PdTe₂/1L-SnS junction by ML-r2SCAN+rVV10 -> unrelaxed interfacial cleavage energy 0.39 J m-2
amorphous Zr62Ge19Hf19 oxynitride with 11% N by ML-r2SCAN+rVV10 (remark: a learned potential made the glass) -> energy of formation ΔE_f -3.10 eV/atom
triclinic Sn₅B₂PF₂₁ [No. 1] by ML-HSE -> predicted band gap E_g 5.32 eV
tetragonal PtSn₂O₆ (platinum tin oxide) [No. 136], F replacing O (FO) by an ML model of the study of a defect (r2SCAN, against HSE06's band edges) (remark: further charges may be stable) -> ΔH_f of the defect at E_F = E_VBM + E_g/2 in its most favorable growth limit 0.45 eV